# Output of a DFT surrogate for real and hypothetical materials

ML-r²SCAN run on Sm2HfSi3Ge3 (P4/mmm) finished: intraband plasma frequency = 5.1 eV
ML-r²SCAN run on Rh3Pd8Fe9Nb4 (#89) finished: intraband plasma frequency = 2.9 eV
ML-r²SCAN, from the Fermi surface run on NiSi4 (#139) finished: average plasma frequency = 6.6 eV
ML-r²SCAN run on Pt6ZrMo (#123) finished: intraband plasma frequency = 3.2 eV
ML-r²SCAN run on Pd3NiCa2 (#166) finished: intraband plasma frequency = 3.5 eV
ML-r²SCAN run on GaOs2GeAs4 (#121) finished: intraband plasma frequency = 2.4 eV
ML-r²SCAN run on Al2MgSc (#63) finished: intraband plasma frequency = 4.1 eV
ML-r²SCAN+rVV10 run on NbCo2S6 (C2/m) finished: intraband plasma frequency = 1.8 eV
ML-r²SCAN run on CaGa4Cu5Ni (P4/mmm) finished: intraband plasma frequency = 5.9 eV
ML-r²SCAN run on BaZr3As4 (R-3m) finished: intraband plasma frequency = 3.4 eV
ML-r²SCAN run on Ba3N7In2 (#166) finished: intraband plasma frequency = 1.8 eV
ML-r²SCAN run on La2Zn5Si12Au5 (#162) finished: intraband plasma frequency = 3.1 eV